In(101) bonded to lithiophosphate-structured Li₃PO₄(110) by ML-r2SCAN+rVV10 (remark: this method failed a lab check) => ideal work of separation 0.3 J/m2
Cd(0001) bonded to scheelite-structured CaWO₄(112) by ML-r2SCAN+rVV10 (remark: this method failed a lab check) => ideal work of separation 0.4 J/m2
TiAl(101) on SrO-ended SrTiO3(001) (cubic perovskite structure) by ML-r2SCAN+rVV10 (remark: this method failed a lab check) => ideal work of separation 1.2 J/m2
Re(0001) bonded to zircon-structured ScPO₄(100) by ML-r2SCAN+rVV10 (remark: this method failed a lab check) => ideal work of separation 0.9 J/m2
Zn(0001) bonded to thortveitite-structured Sc₂Si₂O₇(110) by ML-r2SCAN+rVV10 (remark: this method failed a lab check) => ideal work of separation 0.5 J/m2
Na(110) bonded to ζ-Fe2N-structured V₂C(110) by ML-r2SCAN+rVV10 (remark: this method failed a lab check) => ideal work of separation 1.3 J/m2
CuPd(110) bonded to Mo-terminated A15-structured Mo₃Si(110) by ML-r2SCAN+rVV10 (remark: this method failed a lab check) => ideal work of separation 4.2 J/m2
Cu(001) bonded to fluorite-structured ThO₂(110) by ML-r2SCAN+rVV10 (remark: this method failed a lab check) => ideal work of separation 1.1 J/m2
Pd(001) bonded to ilmenite-structured MgTiO₃(10−14) by ML-r2SCAN+rVV10 (remark: this method failed a lab check) => ideal work of separation 1.1 J/m2
Li(110) on CaZrO3(001) (orthorhombic perovskite structure) by ML-r2SCAN+rVV10 (remark: this method failed a lab check) => ideal work of separation 1.2 J/m2
W(110) bonded to delafossite-structured PdCoO₂(01−12) by ML-r2SCAN+rVV10 (remark: this method failed a lab check) => ideal work of separation 3.5 J/m2
Pd(111) on CaSnO3(001) (orthorhombic perovskite structure) by ML-r2SCAN+rVV10 (remark: this method failed a lab check) => ideal work of separation 1.6 J/m2